Values estimated by a neural network

Within ML-r²SCAN+rVV10, a-SiPbOx (Si:Pb = 76:24) (remark: a learned potential made the glass) is found to have a Young's modulus of 49 GPa. a-As–Te–Se (15 at.% As, 14 at.% Te and 71 at.% Se) was studied in ML-r2SCAN (remark: a learned potential made the glass), where its static dielectric constant equals 13. InAlP2(001) with a HfW2 overlayer was studied in ML-r²SCAN with HSE06 band edges (remark: this method failed a lab check), where its electron barrier equals 1.0 eV. Be2O10P3Rb (P6_3/m, hexagonal) was studied in ML-r2SCAN, where its electronic permittivity equals 2.4. Within ML-r²SCAN with HSE06 band edges, Va_{S} in Cu3S4V (P-43m, cubic) (remark: further charges may be stable) is found to have a transition level above valence band (+1/0) of 0.8 eV. The (1 1 1) face of Tc2TeTi (Fm-3m, cubic) was studied in ML-r2SCAN, where its surface energy equals 1.9 J/m². a-SiZrBaOx (Si:Zr:Ba = 43:42:15) was studied in ML-r²SCAN with HSE06's shift (remark: a learned potential made the glass; this method failed a lab check), where its estimated Tauc gap equals 5.6 eV. PbTiO3/Ba0.5Sr0.5TiO3 on LSAT(001) was studied in an ML model of a dielectric-dependent hybrid+SOC (remark: this method failed a lab check), where its electron barrier from the first layer into the second equals 0.0 eV.